According to ML-DFT (r2SCAN), Al2RuMn (space group I4/mmm) has a degree of spin polarization of the current of 5 %. At the ML-DFT (r2SCAN) level, Al3Sc4 (space group P6/mmm) shows a density of states at the Fermi energy of 0.83 per eV per atom. At the ML-DFT (r2SCAN) level, MgTeSe2S2 (space group P21/c) shows an estimated minimum direct energy gap of 0.86 eV. At the ML-DFT (r2SCAN) level, Cu2KSe2 (space group I4/mmm) shows an A^U of 0.79. According to ML-DFT (r2SCAN), Ta3AsO3 (space group P63/m) has a reflectance dip wavelength of 497 nm. At the ML-DFT (r2SCAN) level, IrZn3Ca2 (space group Fmmm) shows a cell volume per atom of 20.9 Å³/atom. At the ML-DFT (r2SCAN) level, Pt7IrGa12 (space group Cmmm) shows a vibrational free energy at 1000 K of -446 meV atom⁻¹. According to ML-DFT (r2SCAN), Ga4InIr3Sr2 (space group P-4m2) (remark: probably metallic, and in good metals electrons carry most of the heat) has a minimum lattice contribution to the thermal conductivity of 0.543 W/m-K.